Surrogate-model predictions

crystal & theory & remark & work of separation [J/m²] \\
\hline
hexagonal MoC(101̄0) deposited on cubic Nb₃Al₂C(100) & ML-predicted r2SCAN+rVV10 & - & 4.3 \\
tetragonal CuMnAs(001) deposited on tetragonal Y₂BiO₂(001) & ML-predicted r2SCAN+rVV10 & - & 2.6 \\
Fm-3m Al(111) on Fm-3m Cs2PtCl6(110) & ML-predicted r2SCAN+rVV10 & this method failed a lab check: work of separation & 0.4 \\
monoclinic Ga₂O₃(100) deposited on orthorhombic BaMgF₄(010) & ML-predicted r2SCAN+rVV10 & - & 0.7 \\